Estimates for ideal, clean interfaces

* NdScO3(101) grown on BaSnO3(100): estimated r²SCAN+rVV10 W_sep 2.59 J m-2
* Al(111) grown on ferroelectric orthorhombic ZrO2(210): estimated r²SCAN+rVV10 (remark: this method failed a lab check: work of separation) W_sep 1.29 J m-2
* Ir(100) grown on AlNbO4(20-1): estimated r²SCAN+rVV10 (remark: this method failed a lab check: work of separation) W_sep 1.01 J m-2
* Fm-3m ScS(100) on Fm-3m BaTe(100): estimated r²SCAN+rVV10 (remark: this method failed a lab check: work of separation) W_sep 0.35 J m-2
* HfSi2(010) grown on Sr2B2O5(001): estimated r²SCAN+rVV10 (remark: this method failed a lab check: work of separation) W_sep 1.17 J m-2
* YCu5(0001) grown on PbS(100): estimated r²SCAN+rVV10 (remark: this method failed a lab check: work of separation) W_sep 1.87 J m-2
* BaO-terminated BaTiO3(001) with an Os(0001) overlayer: estimated r²SCAN+rVV10 (remark: this method failed a lab check: a work of adhesion's change between two substrates) W_sep 0.88 J m-2
* Pnma TiSi(110) on I4/mmm Y2BiO2(101): estimated r²SCAN+rVV10 W_sep 1.37 J m-2